Surrogate-model predictions for materials that may not exist (not calculations)

Q: What does ML-r²SCAN with HSE06 band edges give for Al substituting for Ti (AlTi) in indium titanium oxide (In2Ti2O7) (space group C2/m, No. 12) (in the growth that favours it most) (remark: further charges may be stable)?
A: The formation energy at the VBM for charge state +2 is -0.26 eV.

Task: estimate the ML-DFT-r2SCAN result for benitoite-type ZrBaSi3O9.
Answer: vib. free energy (298 K) 63 meV atom⁻¹

Q: What does ML-DFT-r2SCAN give for lithium radium osmium oxide (LiRa3OsO6) (space group R-3c, No. 167)?
A: The m* of holes parallel to the (001) plane is 14.7 m_e.

Task: estimate the ML-r²SCAN+rVV10 shifted to the HSE06 gap result for Si14H13NiNO7 (space group P-1, No. 2).
Answer: 589 nm refractive index 2.08

Q: What does ML-DFT-r2SCAN give for Ag4Au4V (space group I4/mmm)?
A: The cohesive energy Ec including the spin-orbit interaction is 3.43 eV/atom.

Task: estimate the ML-DFT-r2SCAN result for lanthanum iridium arsenide (LaIr4As3) (space group P4/mmm, No. 123).
Answer: LSPR quality factor −ε′/ε″ (λ = 633 nm) 0.01

Q: What does ML-DFT-r2SCAN give for the (110) face of Pa3Y intermetallic (space group I-4, No. 82)?
A: The tensile surface stress τ averaged over in-plane directions is 1.23 N/m.

Q: What does ML-r²SCAN+U give for NiEu2(CN2)Br3 (space group Fd-3m)?
A: The Curie-Weiss temperature θCW is 13 K.

Task: estimate the ML-DFT-r2SCAN result for scandium niobium carbide (ScNb2C3) (space group Pnma, No. 62).
Answer: transverse contraction ratio 0.201

Task: estimate the ML-r²SCAN+U result for Sc2CoO4 (space group I4/mmm).
Answer: universal elastic anisotropy index 0.91

Task: estimate the ML-r²SCAN+rVV10 with HSE06 band edges result for an I4/mmm Dy2O2Te(103)/F-43m GaAs(110) stack (remark: 4f levels left out).
Answer: CBM of Dy2O2Te relative to GaAs -0.06 eV

Q: What does ML-DFT-r2SCAN give for rubidium sodium indium oxide (Rb2Na3InO4) (space group Pnnm, No. 58)?
A: The phonon cutoff frequency is 580 cm⁻¹.